Estimates, from a fitted model

Each compound, then its ML-estimated forbidden gap [electronvolts]
CeMg2ZnH7, 2.25
Sr2Ni0.84Zn0.16TeO6, 3.87
Fe0.08Mn0.92O2S2N2, 2.65
SeP2 (P21/c), 2.04
Pr(AlSe2)3, 2.35
Ga0.04Sn0.96Se (Pnma), 0.87
La4Si3S6O6, 4.22
KLuS0.6O1.4, 4.73
Cd0.8Mn0.2Sc2S4, 2.26
K2GaCuS4, 2.06
Sr2Sc0.98Gd0.02TaO6, 4.62
La4Se3N4, 1.32
LaNdSe3, 1.55
Lu2NiSi0.8Mn0.2O6, 2.66
Ge0.1Si0.9P, 1.73
BaGa2ZrS6, 2.56
BaSi2S5, 4.23
CaO6Zr0.75Re0.25Sr2, 2.16
Sr6Ru2ON6, 0.57
TiAg9Sb3O14, 2.07
NaZn4P3, 1.44
InP0.6Sb0.4, 0.60
LaCrO4, 1.24
MnNbO3, 2.26
TeF12C4Se2Cl4, 3.56
Ca3CrS6, 1.40
Ag0.65Al0.5781Ga0.0369S2Si0.375 (I-42d), 3.42
TlCl3, 3.41
NdAl3H12, 3.92
Cs2.03Fe2.97TeO6, 2.08
ordered MnTe0.5S0.5, 2.15
MgS3 (P-421m), 2.73